Machine-learning estimates, not calculations

| crystal | theory | remark | work of separation [J/m²] |
|---|---|---|---|
| I4/mmm La2BiO2(101) on I4/mmm NbPd3(001) | ML-estimated r2SCAN+rVV10 | - | 2.5 |
| orthorhombic AuSn$_{4}$(001)/hexagonal WSe$_{2}$(0001) stack | ML-estimated r2SCAN+rVV10 | this method failed a lab check: work of separation | 0.4 |
| Pm-3m Cu3Au(111) on Pmc21 AlGaN2(010) [wurtzite (10-10)] | ML-estimated r2SCAN+rVV10 | this method failed a lab check: work of separation | 1.9 |
| Cmcm Hf3AlN(010) on Pm-3m TmTl(110) | ML-estimated r2SCAN+rVV10 | - | 2.9 |
| hexagonal YB$_{2}$(10$\bar{1}$0)/hexagonal Ti$_{2}$AlN(0001) stack | ML-estimated r2SCAN+rVV10 | - | 5.8 |
| Fm-3m Pb(100) on P63/m Ti3Se4(11-20) | ML-estimated r2SCAN+rVV10 | - | 0.5 |
| tetragonal CdSnAs$_{2}$(100)/tetragonal CdSiAs$_{2}$(101) stack | ML-estimated r2SCAN+rVV10 | - | 0.8 |
| tetragonal W$_{5}$Si$_{3}$(110)/hexagonal MoC(11$\bar{2}$0) stack | ML-estimated r2SCAN+rVV10 | - | 4.6 |
| cubic KMgH$_{3}$(100)/orthorhombic PdS$_{2}$(001) stack | ML-estimated r2SCAN+rVV10 | - | 0.3 |
| cubic Li(111)/hexagonal ThNi$_{2}$(0001) stack | ML-estimated r2SCAN+rVV10 | - | 2.4 |
| cubic YSe(100)/tetragonal IrO$_{2}$(101) stack | ML-estimated r2SCAN+rVV10 | - | 3.3 |
| cubic PdCu$_{3}$(111)/tetragonal CuInTe$_{2}$(001) stack | ML-estimated r2SCAN+rVV10 | this method failed a lab check: work of separation | 1.7 |
| hexagonal MoSe$_{2}$(0001)/cubic BaF$_{2}$(110) stack | ML-estimated r2SCAN+rVV10 | - | 0.3 |
| MnP-type PdSi(111) covered by Ag(111) | ML-estimated r2SCAN+rVV10 | this method has passed no lab check, and failed one on pairs that react | 2.1 |
| Cmcm NiB(111) on Pnna BiNbO4(110) | ML-estimated r2SCAN+rVV10 | this method failed a lab check: work of separation | 1.3 |
| tetragonal Hf$_{2}$Si(101)/cubic Ni(100) stack | ML-estimated r2SCAN+rVV10 | - | 4.3 |
| rhombohedral TeO$_{3}$(0001)/trigonal CaMg$_{2}$Sb$_{2}$(0001) stack | ML-estimated r2SCAN+rVV10 | - | 3.2 |
| P63/mmc MgMoN2(10-12) on P63/mmc CuAlO2(10-10) | ML-estimated r2SCAN+rVV10 | - | 1.6 |
| tetragonal NbP(103)/monoclinic Sc$_{2}$Si$_{2}$O$_{7}$(110) stack | ML-estimated r2SCAN+rVV10 | this method failed a lab check: work of separation | 0.7 |
| I4/mcm Ta5Si3(101) on Fm-3m Al(111) | ML-estimated r2SCAN+rVV10 | - | 3.1 |
| cubic PbTe(110)/orthorhombic LaGaO$_{3}$(001) stack | ML-estimated r2SCAN+rVV10 | - | 0.6 |
| cubic Ti$_{3}$AlN(110)/TaN(10$\bar{1}$0) (P$\bar{6}$2m) stack | ML-estimated r2SCAN+rVV10 | - | 5.6 |
| cubic Li(111)/orthorhombic NiSi(001) stack | ML-estimated r2SCAN+rVV10 | - | 2.4 |
| cubic HoTl(100)/orthorhombic TiGe$_{2}$(010) stack | ML-estimated r2SCAN+rVV10 | - | 2.8 |